{"formula": "Fm-3m KCl(100) on C2/m CuAl(11-2)", "xc": "ML-r2SCAN+rVV10", "remark": "this method failed a lab check", "work of separation per unit area [J/m2]": 0.5}
{"formula": "P-62m TaN(10-10) on I4/mmm Ba2HfS4(001), fit 2", "xc": "ML-r2SCAN+rVV10", "remark": "this method failed a lab check", "work of separation per unit area [J/m2]": 1.7}
{"formula": "cubic LaSe (100) on a rhombohedral Bi2Te3 (0001) substrate", "xc": "ML-r2SCAN+rVV10", "remark": "this method failed a lab check", "work of separation per unit area [J/m2]": 0.9}
{"formula": "cubic HfN (100) on a hexagonal MoTe2 (0001) substrate, lattice match 2", "xc": "ML-r2SCAN+rVV10", "remark": "this method failed a lab check", "work of separation per unit area [J/m2]": 1.1}
{"formula": "Heusler Co2FeSi (100) on an orthorhombic BaGeO3 (001) substrate", "xc": "ML-r2SCAN+rVV10", "remark": "this method failed a lab check", "work of separation per unit area [J/m2]": 1.1}
{"formula": "orthorhombic Pd3Te2 (010) on a Pu2C3-type Y2C3 (110) substrate", "xc": "ML-r2SCAN+rVV10", "remark": "this method failed a lab check", "work of separation per unit area [J/m2]": 2.5}
{"formula": "monoclinic SrBi2O4 (100) on an Ag2S (110) [Pn-3m] substrate", "xc": "ML-r2SCAN+rVV10", "remark": "this method failed a lab check", "work of separation per unit area [J/m2]": 0.4}
{"formula": "cubic NaCl (110) on a cubic Lu2O3 (100) substrate", "xc": "ML-r2SCAN+rVV10", "remark": "this method failed a lab check", "work of separation per unit area [J/m2]": 1.2}
{"formula": "Pnma SrRuO3(010) on F-43m Li2AgSb(100)", "xc": "ML-r2SCAN+rVV10", "remark": "this method failed a lab check", "work of separation per unit area [J/m2]": 2.2}
{"formula": "P63/mmc AuSn(10-11) on F-43m GaAs(111)A, fit 3", "xc": "ML-r2SCAN+rVV10", "remark": "this method failed a lab check", "work of separation per unit area [J/m2]": 1.3}
{"formula": "trigonal La2O3 (0001) on a cubic Cs2TeCl6 (110) substrate", "xc": "ML-r2SCAN+rVV10", "remark": "this method failed a lab check", "work of separation per unit area [J/m2]": 0.3}
{"formula": "P21/m MoTe2(001) on Fm-3m KI(100)", "xc": "ML-r2SCAN+rVV10", "remark": "this method failed a lab check", "work of separation per unit area [J/m2]": 0.2}